ML-HSE06 + SOC gives the Al0.6875Ga0.3125As0.5P0.5/InAlP (In content 18.75%) interface on a (110) Ge substrate (remark: this method failed a lab check) a band offset VBM(first layer) − VBM(second layer) of 0.32 eV.